Estimated by a model fitted to DFT

With surrogate r2SCAN+rVV10, we obtain for Pnma NiSi(001) on Fm-3m Co2MnGe(111) an interfacial work of separation of 4.26 J/m².
With surrogate r2SCAN+rVV10, we obtain for CdZnTe2(100) [P-4m2] [zincblende (110)] with a FeNi3(111) [Pm-3m] overlayer (remark: this method failed a lab check: work of separation) an interfacial work of separation of 1.61 J/m².
With surrogate r2SCAN+rVV10, we obtain for HfMo2(111) [Fd-3m] with a Nb(110) [Im-3m] overlayer an interfacial work of separation of 5.36 J/m².
With surrogate r2SCAN+rVV10, we obtain for Nb2C(100) [Pnma] with a ScSi(001) [Cmcm] overlayer an interfacial work of separation of 3.35 J/m².
With surrogate r2SCAN+rVV10, we obtain for Ia-3 Sc2O3(100) on Pnma SrCaSn(100) an interfacial work of separation of 1.97 J/m².
Calculations on SrO(100) [Fm-3m] with a Nb5Ge3(211) [I4/mcm] overlayer with surrogate r2SCAN+rVV10 (remark: this method failed a lab check: work of separation) yield an interfacial work of separation of 1.19 J/m².
With surrogate r2SCAN+rVV10, we obtain for Fm-3m GeTe(100) on F-43m ZrCoBi(110) an interfacial work of separation of 1.57 J/m².
With surrogate r2SCAN+rVV10, we obtain for CaO(100) [Fm-3m] with a KI(100) [Fm-3m] overlayer an interfacial work of separation of 0.28 J/m².